{"compound": "In0.77W0.19Zn0.04O1.77 glass", "method": "ML-r2SCAN+rVV10", "remark": "a learned potential made the glass", "Young's modulus [GPa]": 92}
{"compound": "Se0.66Sb0.29S0.05 glass", "method": "ML-r2SCAN+rVV10", "remark": "a learned potential made the glass", "Young's modulus [GPa]": 18.9}
{"compound": "Te0.54Si0.2As0.14Ge0.12 glass", "method": "ML-r2SCAN+rVV10", "remark": "a learned potential made the glass", "Young's modulus [GPa]": 20.7}
{"compound": "Te0.47Si0.29Ge0.24 glass", "method": "ML-r2SCAN+rVV10", "remark": "a learned potential made the glass", "Young's modulus [GPa]": 30.4}
{"compound": "Hf0.6Zr0.21Al0.19O1.91 glass", "method": "ML-r2SCAN+rVV10", "remark": "a learned potential made the glass", "Young's modulus [GPa]": 150}
{"compound": "Se0.53P0.41As0.06 glass", "method": "ML-r2SCAN+rVV10", "remark": "a learned potential made the glass", "Young's modulus [GPa]": 15.8}
{"compound": "amorphous In63Zn29Al6Ga2 oxide", "method": "ML-r2SCAN+rVV10", "remark": "a learned potential made the glass", "Young's modulus [GPa]": 106}
{"compound": "Ga0.48In0.43Hf0.09O1.55 glass", "method": "ML-r2SCAN+rVV10", "remark": "a learned potential made the glass", "Young's modulus [GPa]": 115}
{"compound": "S0.48Sb0.28Se0.22Ge0.02 glass", "method": "ML-r2SCAN+rVV10", "remark": "a learned potential made the glass", "Young's modulus [GPa]": 18.9}
{"compound": "Zn0.54Ga0.46O1.23 glass", "method": "ML-r2SCAN+rVV10", "remark": "a learned potential made the glass", "Young's modulus [GPa]": 95}
{"compound": "amorphous Sb62Sn38 oxide", "method": "ML-r2SCAN+rVV10", "remark": "a learned potential made the glass", "Young's modulus [GPa]": 97}
{"compound": "amorphous Bi87Sn13 oxide", "method": "ML-r2SCAN+rVV10", "remark": "a learned potential made the glass", "Young's modulus [GPa]": 46.3}
{"compound": "Si0.64Al0.18B0.18O1.82 glass", "method": "ML-r2SCAN+rVV10", "remark": "a learned potential made the glass", "Young's modulus [GPa]": 62}
{"compound": "SnZnInOx glass (Sn:Zn:In = 45:38:17)", "method": "ML-r2SCAN+rVV10", "remark": "a learned potential made the glass", "Young's modulus [GPa]": 115}
{"compound": "amorphous Zr79Ta16Ti5", "method": "ML-r2SCAN meta-GGA", "remark": "a learned potential made the glass; the modulus is about 15% above a fully relaxed glass's", "Young's modulus [GPa]": 68}
{"compound": "amorphous La60Zr29Te11 oxide", "method": "ML-r2SCAN+rVV10", "remark": "a learned potential made the glass", "Young's modulus [GPa]": 85}